Surrogate-model predictions

Within ML-estimated DFT-HSE06, the I–vacancy pair moving on the C sublattice in 4H-SiC (-1 charge state) is found to have a migration barrier of 4.57 eV.
Within ML-estimated DFT-r2SCAN, Ru migration by the interstitial mechanism in GaSb (F-43m) (zinc-blende, charge +2) is found to have a migration barrier of 0.93 eV.
Within estimated DFT-r2SCAN, diffusion of interstitial Pt in rhombohedral LaAlO$_3$ (+2 charge state) is found to have a migration barrier of 2.47 eV.
Within surrogate DFT-r2SCAN, diffusion of interstitial Ta in zinc blende ZnSe (+2 charge state) is found to have a migration barrier of 1.27 eV.
Within estimated DFT-r2SCAN, diffusion of interstitial W in anatase TiO$_2$ (+2 charge state) is found to have a migration barrier of 1.74 eV.
Within ML-estimated DFT-r2SCAN, the H–vacancy pair moving on the Si sublattice in fluorite-type NiSi$_2$ is found to have a migration barrier of 1.34 eV.
W migration by the interstitial mechanism in MoS2 (P63/mmc) (bulk 2H, charge +6) was studied in ML-predicted DFT-r2SCAN, where its migration barrier equals 1.79 eV.
The Nb–vacancy pair moving on the Y sublattice in rhombohedral YOF (-1 charge state) was studied in ML-DFT-HSE06, where its migration barrier equals 3.45 eV.
Within surrogate DFT-r2SCAN, diffusion of interstitial S in ordered ferroelectric HfZrO$_4$ (neutral) is found to have a migration barrier of 0.97 eV.
Within surrogate DFT-r2SCAN, Fe migration by the interstitial mechanism in Ga2O3 (C2/m) (β-phase, charge 0) is found to have a migration barrier of 0.15 eV.
Within ML-estimated DFT-HSE06, diffusion of interstitial Zr in bixbyite Sc$_2$O$_3$ (+4 charge state) is found to have a migration barrier of 2.22 eV.
Within estimated DFT-r2SCAN, the Sn–vacancy pair moving on the Si sublattice in C54 TiSi$_2$ is found to have a migration barrier of 1.14 eV.
Diffusion of interstitial Ta in zircon-type HfSiO$_4$ (+4 charge state) was studied in estimated DFT-r2SCAN, where its migration barrier equals 0.92 eV.
Within ML-estimated DFT-r2SCAN, diffusion of interstitial B in orthorhombic YF$_3$ (-1 charge state) is found to have a migration barrier of 1.03 eV.
Within estimated DFT-HSE06, the In–vacancy pair moving on the Hf sublattice in polar orthorhombic HfO$_2$ (-5 charge state) is found to have a migration barrier of 2.48 eV.
Diffusion of interstitial B in fluorite-type CaF$_2$ (+1 charge state) was studied in ML-estimated DFT-HSE06, where its migration barrier equals 0.94 eV.